Ga6Zn9Ti2O22(10-2) slab in P-1 by ML-DFT (r2SCAN) -> ionization energy 6.46 eV
BiScS3(001) slab in Pnma by ML-r2SCAN+D4 -> ionization energy 6.17 eV
CaB4S7(011) slab in Pmn2_1 by ML-DFT (r2SCAN) -> ionization energy 5.48 eV
ordered BeAs0.5P0.5(110) slab in P2_12_12_1 by ML-DFT (r2SCAN) -> ionization energy 5.09 eV